Surrogate-model predictions for real and hypothetical materials (not calculations).

Formula & Method & Remark & Valence band step from the second layer to the first layer [eV] \\
\hline
KTa₀.₂₅Nb₀.₇₅O₃/AgTaO₃, (001) orientation, at the in-plane lattice constant of KTaO₃ & an ML model of a dielectric-dependent hybrid with spin–orbit coupling & this method failed a lab check & -0.49 \\
β-Al1.25In0.5Ga0.25O3/β-AlIn0.5Ga0.5O3 on β-Ga2O3(010) & an ML model of a dielectric-dependent hybrid with spin–orbit coupling & this method failed a lab check & -0.09 \\
KNbO₃/BaHf₀.₅Sn₀.₅O₃, (001) orientation, at the in-plane lattice constant of KTaO₃ & an ML model of a dielectric-dependent hybrid with spin–orbit coupling & this method failed a lab check & 0.43 \\
β-(Al₀.₇₅In₀.₂₅)₂O₃/β-Al₀.₅In₀.₂₅Ga₁.₂₅O₃, (010) orientation, at the in-plane lattice constant of β-In₀.₅Ga₁.₅O₃ & an ML model of a dielectric-dependent hybrid with spin–orbit coupling & this method failed a lab check & -0.35 \\
PbZr₀.₅Hf₀.₅O₃/SrZr₀.₂₅Sn₀.₇₅O₃, (001) orientation, at the in-plane lattice constant of PbHfO₃ & an ML model of a dielectric-dependent hybrid with spin–orbit coupling & this method failed a lab check & 1.34 \\
AgNbO3/BaZrO3 on SrHfO3(001) & an ML model of a dielectric-dependent hybrid with spin–orbit coupling & this method failed a lab check & 1.08 \\
CaHf₀.₂₅Ti₀.₇₅O₃/Ba₀.₅Ca₀.₅TiO₃, (001) orientation, at the in-plane lattice constant of BaTiO₃ & an ML model of a dielectric-dependent hybrid with spin–orbit coupling & this method failed a lab check & -0.30 \\
PbHfO₃/Ba₀.₅Pb₀.₅SnO₃, (001) orientation, at the in-plane lattice constant of LaAl₀.₇₅Ga₀.₂₅O₃ & an ML model of a dielectric-dependent hybrid with spin–orbit coupling & this method failed a lab check & 0.81 \\
β-In0.25Ga1.75O3/β-Al0.25In0.5Ga1.25O3 on β-Al0.5In0.25Ga1.25O3(−201) & an ML model of a dielectric-dependent hybrid with spin–orbit coupling & this method failed a lab check & -0.23 \\
K0.5Ag0.5Ta0.75Nb0.25O3/LaSc0.75In0.25O3 on NdScO3(001) & an ML model of a dielectric-dependent hybrid with spin–orbit coupling & this method failed a lab check & 0.30 \\
Y₀.₅Bi₀.₅LuO₃/Ca₀.₅Pb₀.₅Zr₀.₅Hf₀.₅O₃, (001) orientation, at the in-plane lattice constant of BaSnO₃ & an ML model of a dielectric-dependent hybrid with spin–orbit coupling & this method failed a lab check & 0.11 \\
K0.5Ag0.5Nb0.75Sb0.25O3/KNbO3 on NdScO3(001) & an ML model of a dielectric-dependent hybrid with spin–orbit coupling & this method failed a lab check & -0.01 \\
β-(Al₀.₃₇₅Ga₀.₆₂₅)₂O₃/β-Al₁.₂₅In₀.₂₅Ga₀.₅O₃, (010) orientation, at the in-plane lattice constant of β-Al₀.₂₅Ga₁.₇₅O₃ & an ML model of a dielectric-dependent hybrid with spin–orbit coupling & this method failed a lab check & 0.16 \\
SrSnO₃/BaHf₀.₂₅Ti₀.₇₅O₃, (001) orientation, at the in-plane lattice constant of Ba₀.₅Pb₀.₅HfO₃ & an ML model of a dielectric-dependent hybrid with spin–orbit coupling & this method failed a lab check & -0.68 \\
β-(Al₀.₂₅In₀.₇₅)₂O₃/β-AlIn₀.₅Ga₀.₅O₃, (010) orientation, at the in-plane lattice constant of β-Al₁.₂₅In₀.₂₅Ga₀.₅O₃ & an ML model of a dielectric-dependent hybrid with spin–orbit coupling & this method failed a lab check & 0.36 \\
SrSnO₃/LaScO₃, (001) orientation, at the in-plane lattice constant of KTa₀.₇₅Nb₀.₂₅O₃ & an ML model of a dielectric-dependent hybrid with spin–orbit coupling & this method failed a lab check & -0.77 \\
SrZr₀.₅Hf₀.₅O₃/SrSnO₃, (001) orientation, at the in-plane lattice constant of K₀.₅Ag₀.₅TaO₃ & an ML model of a dielectric-dependent hybrid with spin–orbit coupling & this method failed a lab check & 0.24 \\
Ba₀.₅Sr₀.₅TiO₃/K₀.₅Ag₀.₅Ta₀.₇₅Sb₀.₂₅O₃, (001) orientation, at the in-plane lattice constant of PrScO₃ & an ML model of a dielectric-dependent hybrid with spin–orbit coupling & this method failed a lab check & 0.38 \\
β-Al₀.₇₅In₀.₂₅GaO₃/β-(In₀.₂₅Ga₀.₇₅)₂O₃, (001) orientation, at the in-plane lattice constant of β-Al₀.₅In₀.₂₅Ga₁.₂₅O₃ & an ML model of a dielectric-dependent hybrid with spin–orbit coupling & this method failed a lab check & -0.13 \\
Ba₀.₅Ca₀.₅Hf₀.₂₅Ti₀.₇₅O₃/LaScO₃, (001) orientation, at the in-plane lattice constant of LaScO₃ & an ML model of a dielectric-dependent hybrid with spin–orbit coupling & this method failed a lab check & 0.12 \\
BaHf0.25Ge0.75O3/YGa0.25Lu0.75O3 on SrTiO3(001) & an ML model of a dielectric-dependent hybrid with spin–orbit coupling & this method failed a lab check & -0.60 \\
La0.5Y0.5GaO3/AgNbO3 on NdGaO3(001) & an ML model of a dielectric-dependent hybrid with spin–orbit coupling & this method failed a lab check & -1.18 \\
La₀.₅Bi₀.₅Ga₀.₅Y₀.₅O₃/SrZr₀.₇₅Sn₀.₂₅O₃, (001) orientation, at the in-plane lattice constant of LaScO₃ & an ML model of a dielectric-dependent hybrid with spin–orbit coupling & this method failed a lab check & 1.21 \\
β-Al₀.₅In₀.₂₅Ga₁.₂₅O₃/β-(Al₀.₂₅Ga₀.₇₅)₂O₃, (2̄01) orientation, at the in-plane lattice constant of β-Al₁.₂₅In₀.₅Ga₀.₂₅O₃ & an ML model of a dielectric-dependent hybrid with spin–orbit coupling & this method failed a lab check & 0.14 \\
CaZr₀.₅Ge₀.₅O₃/K₀.₅Na₀.₅SbO₃, (001) orientation, at the in-plane lattice constant of Sr₀.₅Pb₀.₅TiO₃ & an ML model of a dielectric-dependent hybrid with spin–orbit coupling & this method failed a lab check & 0.20 \\
YInO₃/Ba₀.₅Ca₀.₅Zr₀.₂₅Hf₀.₇₅O₃, (001) orientation, at the in-plane lattice constant of NdGaO₃ & an ML model of a dielectric-dependent hybrid with spin–orbit coupling & this method failed a lab check & 0.67 \\
KSbO₃/SrSnO₃, (001) orientation, at the in-plane lattice constant of KTaO₃ & an ML model of a dielectric-dependent hybrid with spin–orbit coupling & this method failed a lab check & 0.30 \\
La₀.₅Y₀.₅Ga₀.₅Lu₀.₅O₃/K₀.₅Na₀.₅Ta₀.₂₅Nb₀.₇₅O₃, (001) orientation, at the in-plane lattice constant of SrTiO₃ & an ML model of a dielectric-dependent hybrid with spin–orbit coupling & this method failed a lab check & 0.24 \\
LaScO₃/YGa₀.₂₅Lu₀.₇₅O₃, (001) orientation, at the in-plane lattice constant of SrZr₀.₇₅Ti₀.₂₅O₃ & an ML model of a dielectric-dependent hybrid with spin–orbit coupling & this method failed a lab check & -0.36 \\
PbGeO3/KSbO3 on NdGaO3(001) & an ML model of a dielectric-dependent hybrid with spin–orbit coupling & this method failed a lab check & 1.34 \\
β-AlGaO3/β-AlIn0.25Ga0.75O3 on β-Ga2O3(010) & an ML model of a dielectric-dependent hybrid with spin–orbit coupling & this method failed a lab check & 0.08 \\
KSbO3/PbZrO3 on KTaO3(001) & an ML model of a dielectric-dependent hybrid with spin–orbit coupling & this method failed a lab check & -1.17 \\